Read every value below as a machine-learned estimate of what the stated method would give, not as a calculation or measurement. Some random noise has been added.

If you need the binding energy (positive if they attract) (between neutral defects) for an As–Ta defect pair (As(Hf)–Ta(i)) in ferroelectric orthorhombic HfO2, surrogate HSE06 gives 4.10 eV.
The predicted binding energy Eb for neutral defects (positive = bound) for a bismuth atom occupying an oxygen lattice site paired with a ruthenium atom occupying a cerium lattice site in ceria (CeO$_{2}$), using surrogate HSE06, is about 4.4 eV.
For a single Nb interstitial held at the dopant-decorated vacancy SbV in germanium (Ge), surrogate HSE06 gives the interstitial detachment energy (cost of moving the added interstitial far from the cluster, all species neutral) as 2.8 eV.
The sequential binding energy (energy with which the preformed neutral cluster holds one further neutral interstitial) for a single S interstitial attached to the B4V cluster in Si (silicon), according to surrogate HSE06, is 5.4 eV.
Note that the surrogate HSE06 binding energy (positive if they attract) (between neutral defects) for vanadium at an interstitial site neighboring an Ag-on-Zr substitution in monoclinic zirconia (P21/c) is 6.6 eV.
For the binding energy Eb (energy cost of separating the pair) for neutral pair from neutral constituents of the indium–vacancy complex (InSi–VSi) in zinc blende SiC, surrogate HSE06 yields 0.28 eV.
When Cu on Hf's site next to interstitial Li in monoclinic HfO2 (P21/c) is treated with surrogate HSE06, the association energy for neutral pair from neutral constituents (energy released on pairing) is about 5.2 eV.
